Surrogate-model predictions

Task: estimate the ML-estimated r2SCAN+rVV10 result for P4/mmm CuAu(110) on P6/mmm ZrB2(11-20).
Answer: interfacial work of separation 3.29 J/m²

Q: What does ML-estimated r2SCAN+rVV10 give for I-4 trinickel phosphide (110) grown on Fm-3m PtIn2 (110)?
A: The interfacial work of separation is 2.14 J/m².

Q: What does ML-estimated r2SCAN+rVV10 give for P63/mcm Sc5Ge3 (10-10) grown on Pm-3m potassium magnesium fluoride (100) (remark: this method failed a lab check: work of separation)?
A: The interfacial work of separation is 0.89 J/m².

Q: What does ML-estimated r2SCAN+rVV10 give for Fm-3m silver (110) grown on P63/mmc AlTi4N3 (0001)?
A: The interfacial work of separation is 2.99 J/m².

Task: estimate the ML-estimated r2SCAN+rVV10 result for I-42d silver indium sulfide (110) grown on R-3m KHoS2 (10-14).
Answer: interfacial work of separation 0.65 J/m²

Task: estimate the ML-estimated r2SCAN+rVV10 result for I41/amd tungsten monoboride (001) grown on Fd-3m bismuth ruthenate (100).
Answer: interfacial work of separation 1.97 J/m²

Task: estimate the ML-estimated r2SCAN+rVV10 result for P42/mnm ruthenium dioxide (110) grown on Pnma Sr3SiO (010) (remark: this method failed a lab check: work of separation).
Answer: interfacial work of separation 2.67 J/m²

Q: What does ML-estimated r2SCAN+rVV10 give for P-421c tetrapalladium sulfide (100) grown on Pna21 magnesium germanium nitride (010) (remark: this method failed a lab check: work of separation)?
A: The interfacial work of separation is 2.43 J/m².

Q: What does ML-estimated r2SCAN+rVV10 give for P63/mmc Os(0001) on I4/mmm Bi2O2Te(112) (remark: this method failed a lab check: work of separation)?
A: The interfacial work of separation is 1.87 J/m².

Q: What does ML-estimated r2SCAN+rVV10 give for Fm-3m NbN(100) on P21/c LaTaO4(100) (remark: this method failed a lab check: work of separation)?
A: The interfacial work of separation is 1.1 J/m².

Task: estimate the ML-estimated r2SCAN+rVV10 result for 6H silicon carbide (0001)B grown on R-3 Ba2BiSbO6 (10-11).
Answer: interfacial work of separation 2.59 J/m²

Task: estimate the ML-estimated r2SCAN+rVV10 result for Si-terminated pentatungsten trisilicide (110) (W5Si3 type) with an indium (101) overlayer (remark: this method has passed no lab check, and failed one on pairs that react).
Answer: interfacial work of separation 1.46 J/m²

Q: What does ML-estimated r2SCAN+rVV10 give for I4/mcm ditantalum boride (101) grown on Fm-3m silver (100)?
A: The interfacial work of separation is 2.94 J/m².

Q: What does ML-estimated r2SCAN+rVV10 give for P-421m barium trisulfide (001) grown on I222 Ag2BaSnS4 (001)?
A: The interfacial work of separation is 0.66 J/m².

Q: What does ML-estimated r2SCAN+rVV10 give for yttrium fluoride (001) (β-YF3 type) with a scandium (0001) overlayer (remark: this method failed a lab check: a work of adhesion's change between two substrates)?
A: The interfacial work of separation is 1.4 J/m².

Q: What does ML-estimated r2SCAN+rVV10 give for P6/mmm NdGa2 (10-12) grown on Pm-3m barium stannate (100) (remark: this method failed a lab check: work of separation)?
A: The interfacial work of separation is 2.71 J/m².